All values below are estimates from a machine-learned model of what the named method would give, not calculations or measurements. Some random noise has been added.

The ML-HSE prediction for the association energy (neutral pair from neutral constituents, energy cost of separating the pair) of Cr on Si's site next to interstitial Na in diamond cubic Si (Fd-3m) is about 1.7 eV.
Estimated pairing energy (energy released on pairing) for neutral pair from neutral constituents for Ptᵢ–Nᵢ in Si-I (ML-HSE): 2.2 eV.
We report the ML-HSE binding energy for neutral pair from neutral constituents (isolated defects minus complex) for a pair made of nickel at an interstitial site and vanadium at an interstitial site in diamond cubic Si (Fd-3m) as about 1.4 eV.
Our ML-HSE estimate of the binding energy (positive if they attract) (between neutral defects) for $\mathrm{Re_{Si}}$–$\mathrm{Cd_{Si}}$ in zinc blende SiGe (an ordered alloy) is 0.46 eV.
If you need the interstitial trapping energy (energy before capture minus energy after, neutral charge states throughout) for an interstitial Hf atom added to a vacancy decorated with four Be on adjacent substitutional sites in diamond cubic Si (No. 227), ML-HSE gives 2.6 eV.
The ML-HSE prediction for the binding energy Eb for neutral pair from neutral constituents (energy cost of separating the pair) of Pd on Si's site next to Re on Ge's site in zinc-blende SiGe (F-43m, an ordered alloy) is 1.0 eV.
In the case of the PBe3V cluster in elemental silicon-I, the total binding energy (energy released on assembling the neutral cluster from isolated neutral defects) from ML-HSE is 6.26 eV.
According to ML-HSE, the interstitial binding energy (relative to the existing neutral cluster and a distant neutral interstitial, positive if bound) for a single Mo interstitial bound to a monovacancy with four Si substituted in its first shell in diamond-cubic germanium (#227) equals 4.0 eV.
System: P on Ge's site next to interstitial Ag in diamond-cubic Ge (Fd-3m); functional: ML-HSE; binding energy (positive if they attract) (between neutral defects): -0.01 eV.
The ML-HSE functional places the incremental interstitial binding energy for diamond-cubic Ge (Fd-3m) containing the Zn interstitial attached to a vacancy decorated with three Te on adjacent substitutional sites (remark: all defects neutral) at 2.1 eV.
When a vacancy of Si next to Ag on Si's site in diamond cubic Si (Fd-3m) is treated with ML-HSE, the binding energy (positive if they attract) (between neutral defects) is about 2.6 eV.
Going by ML-HSE, the E_b for neutral pair from neutral constituents (isolated defects minus complex) for the sodium-hafnium pair (Na_i–Hf_i) in zinc-blende SiGe (modeled as an ordered alloy) should be 1.0 eV.
